Within ML-HSE, Yb3Cr5O12 (space group Ia-3d, no. 230) is found to have a predicted VBM–CBM gap of 2.90 eV.